Machine-learning estimates, not calculations

ML-r2SCAN+rVV10 gives a Be(0001) (P63/mmc)/SiO2(101) (P41212) junction (remark: this method failed a lab check: work of separation) a work of separation of 2.19 J/m². ML-r2SCAN+rVV10 predicts that a BaNb4O6(100) (P4/mmm)/CuI(100) (F-43m) junction (remark: this method failed a lab check: work of separation) has a work of separation of 1.24 J/m². ML-r2SCAN+rVV10 predicts that Fm-3m LaH2(110) on I-42d CaGeN2(001) (remark: this method failed a lab check: work of separation) has a work of separation of 2.42 J/m². ML-r2SCAN+rVV10 gives Pm-3m NdHg(111) on Fddd TiSi2(001) a work of separation of 2.32 J/m².